| compound | case | method | solution enthalpy referenced to the pure solute element [eV] |
|---|---|---|---|
| nickel (Ni) | dilute Mo dopant | ML-r2SCAN | 0.09 |
| body-centered tetragonal indium | dilute Sc dopant | ML-r2SCAN | -0.90 |
| gold (Au) | dilute Sn dopant | ML-r2SCAN | 0.10 |
| platinum (Pt) | dilute Co dopant | ML-r2SCAN | -0.65 |